Surrogate-model predictions

ML-estimated r2SCAN+rVV10 run on monoclinic Ta2Se3(10-1)/orthorhombic ScGe2(010) interface finished: work of separation = 1.2 J/m²
ML-estimated r2SCAN+rVV10 run on P63/mmc Ti(0001) on Pnma Co2Si(101) finished: work of separation = 5.5 J/m²